ML estimates for possibly hypothetical materials (not calculations)

[ML-r²SCAN+rVV10] amorphous Ga13Zr84Se3 (remark: a learned potential made the glass): elastic modulus = 77 GPa
[ML-r²SCAN+rVV10] amorphous S₄₁Se₄₈Si₁₁ (remark: a learned potential made the glass): elastic modulus = 10.6 GPa
[ML-r²SCAN+rVV10] amorphous Ti₀.₃₂P₀.₃₁Zr₀.₂₆Y₀.₁₁O₂.₁ (remark: a learned potential made the glass): elastic modulus = 91 GPa
[ML-DFT-r2SCAN] amorphous Hf57W20B16Zr7 (remark: a learned potential made the glass; the modulus is about 15% above a fully relaxed glass's): elastic modulus = 122 GPa
[ML-r²SCAN+rVV10] amorphous Si₀.₈₃Al₀.₁₇OxNy (N/(N+O) = 0.38) (remark: a learned potential made the glass): elastic modulus = 144 GPa
[ML-r²SCAN+rVV10] amorphous Al₀.₅Sr₀.₂₈Si₀.₂₂O₁.₄₇ (remark: a learned potential made the glass): elastic modulus = 81 GPa
[ML-r²SCAN+rVV10] amorphous Sb42In37Te21 (remark: a learned potential made the glass): elastic modulus = 35.2 GPa
[ML-r²SCAN+rVV10] amorphous Mo86Ba14 oxide (remark: a learned potential made the glass): elastic modulus = 38.4 GPa